Formula & Symmetry & Theory & Mean electron effective mass [m_e] \\
\hline
CaCdO2 & Pmmn & ML-DFT (r2SCAN) & 0.31 \\
Tl3RhCl6 & Cmc2_1 & ML-r2SCAN+rVV10 & 1.97 \\
CuBe4O5 & P-4m2 & ML-r2SCAN+U & 3.0 \\
C22H26CdAs4O6 & C2 & ML-r2SCAN+rVV10 & 4.9 \\
Ca2SeS & R-3m & ML-DFT (r2SCAN) & 0.42 \\
Kr & Pm & ML-r2SCAN+rVV10 & 0.46 \\
NaGaSi2O6 & Pmm2 & ML-DFT (r2SCAN) & 0.46 \\
Li3La2Mg4BH20 & C2 & ML-DFT (r2SCAN) & 1.14 \\